According to ML-HSE06, MoW3(AsO4)6 [P1] has an electronic dielectric constant of 3.7. According to ML-HSE06, NaVSi2O6 [C2/c] has an electronic dielectric constant of 3.1. At the ML-r2SCAN level, Ca4VSi6O18 [C2/m] shows a r2SCAN high-frequency relative permittivity of 3.0. According to ML-r2SCAN, LaAg3S3 [R-3] has an electronic dielectric constant of 7.1.